According to ML-DFT-r2SCAN, InRu₃Ta₂ [No. 31] has a width of hyperbolic range of 0.00 eV.

According to ML-r2SCAN+rVV10, C₁₄H₈Cl₂ [No. 4] has an elastic constant (C11) of 20 GPa.

According to ML-r2SCAN+U, MoLiSr₂O₆ [No. 14] has an electron density of states mass of 4 m_e.

According to ML-DFT-r2SCAN, Rh₂InTe₃ [No. 164] has a colour CIELAB (L*) of 78.